Compound, Functional, Remark, low-frequency dielectric constant
a-ZrO2-TiO2-HfO2 (molar ratio 72:17:11), ML-r2SCAN, a learned potential made the glass, 24.1
"a-ZnO-SnO2-In2O3 (23.7 mol% SnO2 and 3.1 mol% In2O3, balance ZnO)", ML-r2SCAN, a learned potential made the glass, 14.1
amorphous Ge72Ti17Te7Al4 oxide, ML-r2SCAN, a learned potential made the glass, 7.8
a-Ta51N49 (mass density 2.188 g cm⁻³), ML-r2SCAN, a learned potential made the glass, 15.6
amorphous TiO2-doped SiO2 (22 mol% TiO2), ML-r2SCAN, a learned potential made the glass, 5.24
amorphous Na89Bi11 oxide, ML-r2SCAN, a learned potential made the glass, 10.6
a-Al2O3-HfO2-BaO (molar ratio 25.8:41.5:32.7), ML-r2SCAN, a learned potential made the glass, 12.7
a-Sc0.61Y0.39O1.13N0.25, ML-r2SCAN, a learned potential made the glass, 21.1
a-Si0.77Al0.23O0.55N0.89, ML-r2SCAN, a learned potential made the glass, 7.7
a-HfO2-Lu2O3-ZrO2 (molar ratio 67.1:22:11), ML-r2SCAN, a learned potential made the glass, 18.1
a-Si0.75Al0.13Hf0.12O1.43N0.34, ML-r2SCAN, a learned potential made the glass, 6.30
a-Te41Se30As21Si8, ML-r2SCAN, a learned potential made the glass, 16.2
amorphous Si17H37O46 at 2.060 g/cm³, ML-r2SCAN, a learned potential made the glass, 4.43
amorphous Zr31Si29Al27Sr13 oxynitride with 44% N, ML-r2SCAN, a learned potential made the glass, 14.1
amorphous La2O3-doped Al2O3 (7 mol% La2O3), ML-r2SCAN, a learned potential made the glass, 9.8
a-SiO2-CaO-Al2O3 (molar ratio 84.5:12.4:3.1), ML-r2SCAN, a learned potential made the glass, 5.03
a-WO1.2N1.2, ML-r2SCAN, a learned potential made the glass, 18.4
amorphous Al58Ge28Si9As5 oxide, ML-r2SCAN, a learned potential made the glass, 8.0
a-La2O3-TiO2-Ta2O5 (molar ratio 42.3:54:3.6), ML-r2SCAN, a learned potential made the glass, 24.1
amorphous P71Hf29 oxynitride with 24% N, ML-r2SCAN, a learned potential made the glass, 7.8
amorphous Ni45Zr39Y16 oxide, ML-r2SCAN, a learned potential made the glass, 19.2
"a-SnO2-ZnO-In2O3 (41.2 mol% ZnO and 3.1 mol% In2O3, balance SnO2)", ML-r2SCAN, a learned potential made the glass, 14.7
amorphous Ca53Al25Si22 oxide, ML-r2SCAN, a learned potential made the glass, 10.0
a-Y2O3-SiO2-TiO2 (molar ratio 63.9:26.2:9.8), ML-r2SCAN, a learned potential made the glass, 16.7